compound	symmetry	case	functional	remark	result
orthorhombic ZnCd<sub>2</sub>Te<sub>2</sub>Se	Cmc2<sub>1</sub>, orthorhombic	N<sub>Te</sub> center	ML-r2SCAN+rVV10 with HSE06 band edges	further charges may be stable	charge-state transition level (0/−) referenced to the VBM 0.04 eV
Al	P63/mmc	dilute Rh solute	ML-r2SCAN meta-GGA	-	enthalpy of solution from the pure element -2.20 eV
Nb4MoS8	P63/mmc	(0001) surface	ML-r2SCAN meta-GGA	-	surface formation energy 0.72 J m⁻²
In<sub>x</sub>Ga<sub>1−x</sub>As (x = 0.375)–In<sub>0.0625</sub>Al<sub>0.5</sub>Ga<sub>0.4375</sub>As<sub>0.8125</sub>P<sub>0.1875</sub> heterointerface grown on In<sub>0.5625</sub>Al<sub>0.4375</sub>P(001)	-	-	ML-HSE06 with spin–orbit coupling	this method failed a lab check	band offset VBM(In<sub>0.375</sub>Ga<sub>0.625</sub>As) − VBM(In<sub>0.0625</sub>Al<sub>0.5</sub>Ga<sub>0.4375</sub>As<sub>0.8125</sub>P<sub>0.1875</sub>) 0.43 eV